Neural-network predictions for real and hypothetical materials

With ML-r²SCAN+rVV10, we obtain for the SiO₂ (100) (I4̄2d)/orthorhombic MoO₃ (100) interface (remark: this method failed a lab check) an ideal work of separation (W_sep) of 1.1 J m⁻².

Calculations on α-Al (100) deposited on sulvanite-type Cu₃VSe₄ (110) with ML-r²SCAN+rVV10 with HSE06 band edges (remark: this method failed a lab check) yield an n-type barrier height of 0.7 eV.

With ML-hybrid DFT (HSE06), we obtain for amorphous Sb₅₃Ga₁₂S₃₅ (remark: a learned potential made the glass) a predicted Eg (without band tails) of 1.5 eV.

With ML-r²SCAN+rVV10, we obtain for C₂₆H₃₆Cd₂N₂S₆ (space group P1̄) an electron band mass of 6 m_e.

Calculations on Ag₆CrMnF₁₅ (space group P3m1) with ML-DFT (r2SCAN) yield an incompressibility of 63 GPa.

With ML-r²SCAN with HSE06's shift, we obtain for amorphous Si₀.₆₈Ca₀.₂Y₀.₁₂O₀.₂₄₉N₀.₉₉₄ (remark: a learned potential made the glass; this method failed a lab check) a predicted Eg (Tauc) of 4.3 eV.

Calculations on the junction between β-AlGaO₃ and β-Al₁.₅In₀.₂₅Ga₀.₂₅O₃, coherently strained to (001)-oriented β-Al₁.₅In₀.₅O₃ with an ML model of a dielectric-dependent hybrid + spin-orbit coupling (remark: this method failed a lab check) yield a CBO (β-Al₁.₅In₀.₂₅Ga₀.₂₅O₃ relative to β-AlGaO₃) of 0.0 eV.

Calculations on Pd9F2Ge (space group Cmm2) with ML-DFT (r2SCAN) yield an enthalpy of formation of -0.4 eV/atom.

Calculations on a Be/amorphous SiO₂ stack with ML-DFT (r2SCAN) (remark: a learned potential made the glass; this method failed a lab check) yield an EWF of 3.8 eV.

Calculations on interstitial H in AgCuHgGeTe4 (space group I-4) with an ML model of the study of a defect (r²SCAN, against HSE06's band edges) (remark: further charges may be stable) yield a ΔHf of the defect at EF = E_VBM + Eg/2 in its most favorable growth limit of 1.5 eV.

With ML-DFT (r2SCAN), we obtain for La2YAu2 (space group P4/mbm) an enthalpy of formation of -0.7 eV/atom.

Calculations on HfCdAg₂Te₃S (space group Cm) with ML-r²SCAN and r²SCAN+rVV10 yield a static εr of 10.

With ML-hybrid DFT (HSE06), we obtain for a Nb-on-La antisite in LaNbO₄ (lanthanum niobate) (space group I4₁/a) (remark: further charges may be stable) a transition level ε(+/0) measured from the VBM of 4.1 eV.

Calculations on 1L-WSi₂N₄ contacted by Ti₃C₂Cl₂ with ML-r²SCAN+rVV10 yield an ideal work of separation (unrelaxed) of 0.3 J m⁻².

Calculations on PtSn2 on BeTe(110) with ML-DFT (r2SCAN) yield a γ_int of 0.8 J m⁻².

Calculations on a Pb₃Bi/amorphous HfO₂ stack with ML-DFT (r2SCAN) (remark: a learned potential made the glass) yield a work of separation W_sep without relaxation of 0.2 J m⁻².

Calculations on the (010) surface of Hf2NbCa (space group Pmm2) with ML-DFT (r2SCAN) yield an electron work function of 2.8 eV.

With ML-r²SCAN+rVV10 with HSE06 band edges, we obtain for hexagonal Pd₂Si (101̄0) deposited on orthorhombic AgCu₂PS₄ (010) (remark: this method failed a lab check) an n-type barrier height of 1.6 eV.

Calculations on S vacancy in NaPrCd2S4 (space group P-3m1) (in the growth that favours it most) with ML-r²SCAN with HSE06 band edges (remark: further charges may be stable) yield a formation energy (EF = Eg/2) of 1.2 eV.

Calculations on Na₄MoF₁₂ (space group Im3̄) with ML-DFT (r2SCAN) yield an enthalpy of formation of -2.5 eV/atom.

Calculations on amorphous Ga₁₃Si₆Se₇₄As₇ with an ML model of a learned potential yield a density of 4.1 g/cm^3.

Calculations on WP₄ (space group C2/c) with ML-DFT (PBEsol) yield an incompressibility of 150 GPa.

With ML-r²SCAN+U, we obtain for In₄Cr₂Li₃Na₃O₁₂ (space group C2/m) a valence-band hole effective mass of 9 m_e.

With ML-r²SCAN+rVV10, we obtain for amorphous 87HfO₂–13WO₃ (mol%) (remark: a learned potential made the glass) a formation energy per atom of -3.5 eV/atom.